Estimates, from a fitted model

Columns: ML-estimated band-gap energy [electron volts]; ML-estimated highest phonon frequency [cm⁻¹]; ML-estimated Young's modulus E [GPa]; ML-estimated dielectric constant; ML-estimated heat of formation [eV/atom]
Ti0.5Ge0.5O2 is 3.48, 860, 262, 33.3, -2.60
Tl2Se0.05Te0.95S3 is 1.60, 350, 25.9, 31.9, -0.22
La2Cu0.8Ni0.2Se4O12 is 3.10, 900, 61, 9.4, -1.84
BrAlTe3 is 1.27, 390, 24.2, 16.8, -0.49
Fe0.02Ca0.98Ni3S4 is 0.54, 380, 107, 14.1, -0.88
Cd3SrNa2F10 is 6.73, 460, 68, 9.4, -2.87
CuGa0.69Sc0.31S2 is 2.26, 410, 81, 10.0, -0.94
Sr2.97Eu0.03Pr2O6 is 4.66, 560, 128, 23.9, -3.33
Zn3Pd0.2Pt0.8Te5 is 0.64, 210, 56, 18.9, -0.40
Rb2Sn0.5Pt0.5I6O18 is 2.72, 830, 39.2, 9.9, -0.68
Sm1.88Eu0.12NiO4 is 3.45, 680, 178, 23.7, -3.03
RbCuIn3O6 is 2.13, 680, 121, 12.1, -1.65
AlRb3As2 is 1.25, 380, 20.5, 10.2, -0.64
Al1.4Ga0.6NiS4 (space group P-3m1) is 1.54, 540, 70, 9.6, -1.04
Li2WSe4 is 1.91, 420, 17.8, 6.7, -0.77
monoclinic WLu2S6 (space group C2/c) is 1.76, 430, 63, 14.1, -1.43
CuFe0.8Co0.2O2 is 1.27, 670, 126, 15.6, -1.30
Rb3Tc0.8Sb1.2Br9 is 1.70, 240, 18.7, 10.7, -1.24
H3CaMnO3 (space group R-3) is 3.88, 3000, 74, 10.7, -1.78
Sr1.95Ba0.05MgMoO6 is 2.66, 830, 193, 21.4, -2.89
Ag2Cd5Ge2S10 is 2.24, 390, 49.8, 9.2, -0.57
monoclinic Na1.25K0.75ZnGe2Se6 (space group Cc) is 2.33, 330, 30.3, 9.3, -0.75
YSi66 is 0.95, 510, 133, 12.7, -0.03
Ag0.54Cu1.26S is 1.48, 310, 58, 14.9, -0.22